Within an ML model of a dielectric-dependent hybrid + SOC, the interface of PbGe$_{0.75}$Ti$_{0.25}$O$_{3}$ with CaSnO$_{3}$, (001) orientation, at the in-plane lattice constant of Ba$_{0.5}$Ca$_{0.5}$ZrO$_{3}$ (remark: this method failed a lab check) is found to have a barrier height for electrons going from the first layer to the second layer of 0.48 eV.

AgTaO3/KTaO3 on PrScO3(001) was studied in an ML model of a dielectric-dependent hybrid + SOC (remark: this method failed a lab check), where its barrier height for electrons going from the first layer to the second layer equals -0.11 eV.